Machine-learning estimates, not calculations

| Formula | Method | Work of separation [J m⁻²] |
|---|---|---|
| Cmcm Zr3AlN(021) on Fm-3m La(111) | ML-predicted r2SCAN+rVV10 | 2.7 |
| P-4m2 Si3Ge(210) [diamond structure (310)] on P-3m1 CaMg2N2(10-11) | ML-predicted r2SCAN+rVV10 | 1.9 |